tetragonal Nb$_5$Si$_3$ (110)/cubic SrTiO$_3$ (100) interface
functional: ML-r²SCAN+rVV10 with HSE06 band edges
remark: this method failed a lab check
n-type SBH: 0.22 eV

ZrSi2-type HfGe$_2$ (001)/hexagonal CdS (10$\bar{1}$0) interface
functional: ML-r²SCAN+rVV10 with HSE06 band edges
remark: this method failed a lab check
n-type SBH: 0.26 eV

bcc Na (111)/trigonal Ag$_2$BaS$_2$ (10$\bar{1}$1) interface
functional: ML-r²SCAN+rVV10 with HSE06 band edges
remark: this method failed a lab check
n-type SBH: -0.06 eV

Cmcm Pd3Te2(010) on F-43m SiC(110)
functional: ML-r²SCAN+rVV10 with HSE06 band edges
remark: this method failed a lab check
n-type SBH: 0.72 eV

Fd-3m Bi2Ru2O7(110) on Pmn21 Cu2ZnSiS4(010)
functional: ML-r²SCAN+rVV10 with HSE06 band edges
remark: this method failed a lab check
n-type SBH: 1.61 eV

P21/m HfTe3(001) on F-43m ZnTe(100)
functional: ML-r²SCAN+rVV10 with HSE06 band edges
remark: this method failed a lab check
n-type SBH: 2.25 eV

C2/m NbAs2(001) on C2221 Y3TaO7(100), fit 2
functional: ML-r²SCAN+rVV10 with HSE06 band edges
remark: this method failed a lab check
n-type SBH: 1.16 eV

α-Pt$_2$Si (101)/C-type Gd$_2$O$_3$ (110) interface
functional: ML-r²SCAN+rVV10 with HSE06 band edges
remark: this method failed a lab check; 4f levels left out
n-type SBH: 2.67 eV

P63/mmc Ti(0001) on Fm-3m K2SnCl6(100)
functional: ML-r²SCAN+rVV10 with HSE06 band edges
remark: this method failed a lab check
n-type SBH: 0.33 eV

Im-3m K(110) on Cm AlGa3N4(010) [wurtzite (11-20)]
functional: ML-r²SCAN+rVV10 with HSE06 band edges
remark: this method failed a lab check
n-type SBH: 0.96 eV

tetragonal MoSi$_2$ (101)/trigonal GaPO$_4$ (0001) interface
functional: ML-r²SCAN+rVV10 with HSE06 band edges
remark: this method failed a lab check
n-type SBH: 1.98 eV

fcc Pb (100)/cubic TlBr (110) interface
functional: ML-r²SCAN+rVV10 with HSE06 band edges
remark: this method failed a lab check
n-type SBH: 0.04 eV